Approximate values from a learned model for materials that may not exist (not calculations):

crystal	symmetry	theory	stiffness matrix element C66 [GPa]
SrSb2F12	P-1	ML-r2SCAN+rVV10	14